At the ML-DFT-r2SCAN level, Ga2LiSi9Y2 (space group F-43m) shows an enthalpy of formation of -0.21 eV per atom.